# A fitted model's guesses for known or invented materials

Calculations on amorphous Zr76Nb15Hf9 oxide with ML-r2SCAN+rVV10 (remark: a learned potential made the glass) yield an elastic modulus of 133 GPa. Calculations on a-Se16Si5Te23Ti56 with ML-r2SCAN+rVV10 (remark: a learned potential made the glass) yield an elastic modulus of 73 GPa. Calculations on amorphous Sn51Al32In17 oxide with ML-r2SCAN+rVV10 (remark: a learned potential made the glass) yield an elastic modulus of 137 GPa. Calculations on amorphous Al84La16 oxide with ML-r2SCAN+rVV10 (remark: a learned potential made the glass) yield an elastic modulus of 128 GPa.